This document contains no calculations or measurements, only machine-learned estimates of what each named method would give. Some random noise has been added.

If you need the trap binding energy (last interstitial only, all species neutral, positive if trapped) for the defect in germanium made by adding a single Ag interstitial to a monovacancy with two Ga substituted in its first shell, estimated HSE06 gives about 3.71 eV.
Checked the estimated HSE06 pairwise binding energy for a single Bi atom replacing Ga and one S atom in place of a host O atom side by side in Ga2O3 (remark: all defects neutral) and got about -0.2 eV.
This section concerns Pb(001) on C40-type TaSi2(11-21) with Mg at a coverage of 1.10 ML between them (remark: this method has passed no lab check, and failed one on pairs that react), whose relaxed work of separation in estimated r2SCAN+rVV10 is about 1.4 J/m².
Here the separation energy per unit area (after relaxation, impurity kept on the side that minimizes the energy) for an overlayer of Pt(111) on SrF2(110) (fluorite structure) with 1.1e15 atoms/cm² of Cr at the buried interface (remark: not checked against measurements) is given by estimated r2SCAN as about 1.10 J/m2.
The estimated r2SCAN functional places the energy of segregation (dopant at the optimal interface site minus dopant in the semiconductor) for an interstitial Pd atom in the interfacial region of TiGe2/Si(111) (remark: an idealized interface) at -1.8 eV.
The entry for an overlayer of CuAu(101) on YB6(111) (calcium hexaboride structure) with 1.1e15 atoms/cm² of O at the buried interface (remark: not checked against measurements) records the estimated r2SCAN work of separation after relaxation as 0.00 J/m².
Within estimated HSE06, the pair binding energy (neutral charge states, negative if unbound) for a complex of Se substituting for Ge and an interstitial Hf atom at nearest-neighbour separation in SiGe, ordered as zinc blende (the real alloy is random) comes to about 1.4 eV.
For the 1NN complex of substitutional Na on the Si site with one Sc atom in place of a host Si atom in silicon (remark: all defects neutral), estimated HSE06 gives the defect-defect binding energy as 2.56 eV.
With exchange and correlation described by estimated r2SCAN, the relaxed work of separation for Pd(111) on rutile-type OsO2(110) with 6.6e14 atoms/cm² of S trapped beneath the film (remark: not checked against measurements) is about 1.7 J/m2.
In estimated HSE06, the defect-defect binding energy associated with SiGe (F-43m) containing C at a site normally held by Si and the Li_Si substitutional defect as nearest neighbours (remark: all defects neutral) is 0.34 eV.
As for Sn at a site normally held by B paired with the Se_As substitutional defect at nearest-neighbour distance in BAs (F-43m), the neutral complex binding energy with estimated HSE06 comes out at 0.5 eV.
Turning to an overlayer of Re(0001) on tugarinovite-type MoO2(010) with 9.9 atoms of P per square nanometre at the buried interface (remark: not checked against measurements), the estimated r2SCAN interfacial work of separation amounts to 0.2 J/m2.
The estimated r2SCAN work of separation (relaxed, with the impurity staying on whichever surface gives the lower energy) for Ag(111) bonded to rock salt-type SrO(001) with 7.6 atoms/nm² of O in between (remark: not checked against measurements) is 0.85 J/m².
The estimated HSE06 functional places the neutral binding energy (referenced to the two isolated neutral defects, positive if pairing is favoured) for the nearest-neighbour configuration of F at a site normally held by Si and Ga at a site normally held by Si in SiGe at 0.7 eV.
Entry for the Os(0001)/TiO2(100) (rutile structure) stack with S at 11.8 atoms per nm² between the layers (remark: this method failed a lab check: a work of adhesion's change between two substrates): estimated r2SCAN+rVV10 work of separation (relaxed, with the impurity staying on whichever surface gives the lower energy) = 0.6 J/m2.
The short answer is that the estimated r2SCAN segregation energy for an interstitial Ni atom at the junction of GdSi2 and Ge(001) (remark: an idealized interface) is -2.65 eV.
As for TiAl(101) on rutile-type IrO2(100) with 5.7 atoms of O per square nanometre where the two meet (remark: not checked against measurements), the separation energy per unit area (after relaxation, impurity kept on the side that minimizes the energy) with estimated r2SCAN comes out at 3.84 J/m2.
Property: pair stabilization energy (energy saved by combining two neutral defects into a neutral complex); system: a defect pair in germanium with a single Co interstitial next to Co occupying one Ge site; estimated HSE06 value: 1.4 eV.
